ML estimates for real and hypothetical materials (not simulated directly):

Formula  Space group  System  Theory  Remark  Result
face-centered cubic palladium  -  dilute Cr solute  ML-r²SCAN  -  solution energy relative to the elemental solute -0.7 eV
amorphous S-Te-Ga (31 at.% Te and 20 at.% Ga, balance S)  -  -  ML-r²SCAN+rVV10  a learned potential made the glass  formation energy -0.3 eV per atom
CrRu3Si2  I422  (112) surface  ML-RPBE  -  DFT-RPBE adsorption energy E_ads of H -0.6 eV
Ge3Te2O12  R-3  (10-17) surface  ML-r²SCAN  -  ionisation energy 7.4 eV
BaAc2Mg8Co3O16  P4/mmm  neutral vacant oxygen site (Va_O), oxygen chemical potential at its upper limit  ML-r²SCAN+rVV10  -  formation energy 3.5 eV
BaSr2Sn6Pb3Se12  P-1  -  ML-r²SCAN+rVV10  -  hole eff. mass 0.3 m0
amorphous SiBON (24.5 at.% Si, 15.7 at.% B, 34.1 at.% O and 25.7 at.% N)  -  -  ML-r²SCAN  a learned potential made the glass  static dielectric constant ε0 5.0
LaScO3/LaGaO3 heterojunction on a (001) PbSn0.5Ti0.5O3 substrate  -  -  an ML model of a dielectric-dependent hybrid + spin-orbit coupling  this method failed a lab check  valence band offset ΔEv (positive if lower in the second layer) 0.0 eV
Re2MnSi  Cmcm  -  ML-GGA-PBEsol  -  formation energy from the elements -0.2 eV per atom
Cd(0001) coating on Ca-terminated CaZrO3(010)  -  -  ML-r²SCAN+rVV10 with HSE06 band edges  -  Schottky barrier to the conduction band 2.1 eV
ordered InAs0.5P0.5  I-42d  tin at the indium position (Sn_In)  ML-DD-RSH-CAM  further charges may be stable  transition level ε(0/−) measured from the VBM 1.4 eV
gold  Fm-3m  dilute Ge solute  ML-r²SCAN  -  solution energy relative to the elemental solute 0.6 eV
NiAl(110) coating on rutile-type GeO2(100)  -  -  ML-r²SCAN+rVV10  this method failed a lab check  interfacial cleavage energy 1.3 J m-2
Ra6Zr16Bi2H4O41  P-1  (112) surface  ML-r²SCAN  -  E_surf 0.8 J m-2
LiBiW2O8  P2/c  -  ML-r²SCAN  -  formation energy from the elements -2.2 eV per atom
MgAg in contact with c-BN(110)  -  -  ML-r²SCAN  -  specific interface energy γi 3.4 J m-2
CoSn–a-HfO2 interface  -  -  ML-r²SCAN  a learned potential made the glass  work per unit area to separate the interface without relaxation 0.4 J m-2
Ca2YCo2SiN2  Cm  -  ML-HSE06  -  predicted VBM–CBM gap 0.0 eV
Ibam SiS2(010)/I-42m Cu2ZnGeSe4(001) junction  -  -  ML-r²SCAN+rVV10 with HSE06 band edges  -  valence band offset ΔEv (positive if lower in the substrate) -2.5 eV
La3NbO4Te2F2  Pnma  -  ML-HSE06  -  ion-clamped dielectric constant 5.9
C8H17B10NO  P2_1  (10-2) surface  ML-r²SCAN+rVV10  -  ionisation energy 6.0 eV
La2AgBi4  P-4m2  neutral La vacancy, La-rich  ML-r²SCAN  -  formation energy 4.7 eV
Sr8LaIn2  Immm  -  ML-r²SCAN  -  Drude plasma energy ħΩ_p 1.5 eV
β-AlGaO3/β-Al0.75In0.5Ga0.75O3 heterojunction on a (010) β-AlIn0.25Ga0.75O3 substrate  -  -  an ML model of a dielectric-dependent hybrid + spin-orbit coupling  this method failed a lab check  valence band offset ΔEv (positive if lower in the second layer) -0.1 eV